Estimated by a model fitted to DFT

formula, theory, remark, result
RuO2(110) on a NiSi2(110) substrate, ML-estimated r2SCAN+rVV10, -, separation work 2.52 J m-2
Au(001)/CaMoO4(112) (scheelite type) interface, ML-estimated r2SCAN+rVV10, this method failed a lab check: a work of adhesion's change between two substrates, ideal work of separation (W_sep) 0.59 J m-2
WB(001) on a Ru(10-10) substrate, ML-estimated r2SCAN+rVV10, -, separation work 5.16 J m-2
P63/mmc MoTe2(0001) on F-43m TiPtGe(100), ML-estimated r2SCAN+rVV10, -, separation work 0.82 J m-2
LaRu2(111) on a Dy(10-10) substrate, ML-estimated r2SCAN+rVV10, -, separation work 2.77 J m-2
Ir3Ge7(110) on a Zr5Te6(10-11) substrate, ML-estimated r2SCAN+rVV10, -, separation work 1.53 J m-2
WC(11-20) on a LuMg(110) substrate, ML-estimated r2SCAN+rVV10, -, separation work 4.09 J m-2
HfB2(0001) on a CaSO4(001) substrate, ML-estimated r2SCAN+rVV10, this method failed a lab check: work of separation, separation work 0.95 J m-2
LaCu2(0001) on a ZnAl2O4(111) substrate, ML-estimated r2SCAN+rVV10, this method failed a lab check: work of separation, separation work 3.01 J m-2
Co(0001) on RuB2(110) (ruthenium diboride structure), ML-estimated r2SCAN+rVV10, "this method has passed no lab check, and failed one on pairs that react", ideal work of separation (W_sep) 4.06 J m-2
I4/mcm Mo5Ge3(101) on Pcca BiGaO3(001), ML-estimated r2SCAN+rVV10, this method failed a lab check: work of separation, separation work 1.75 J m-2
ZnSe(110) on an In6S7(100) substrate, ML-estimated r2SCAN+rVV10, -, separation work 0.6 J m-2
P21/m TiS3(10-1) on P42/nmc HfO2(101), ML-estimated r2SCAN+rVV10, -, separation work 0.61 J m-2
In(001) on a Ni3Sn4(20-1) substrate, ML-estimated r2SCAN+rVV10, -, separation work 1.83 J m-2
AuSn(10-10) on a NiTe2(0001) substrate, ML-estimated r2SCAN+rVV10, -, separation work 0.71 J m-2
Au(001)/TaN-terminated Ta2N(11−21) (ε-Fe2N type) interface, ML-estimated r2SCAN+rVV10, "this method has passed no lab check, and failed one on pairs that react", ideal work of separation (W_sep) 3.5 J m-2